Surrogate-model predictions

| Formula | Symmetry | System | Functional | Remark | CBM-referenced depth of ε(+1/0) [eV] |
|---|---|---|---|---|---|
| wurtzite AlN | P63mc | Ba at a site normally held by Al in the first coordination shell of an extra O atom between lattice sites | estimated HSE06 | shallow levels aren't counted | 4.41 |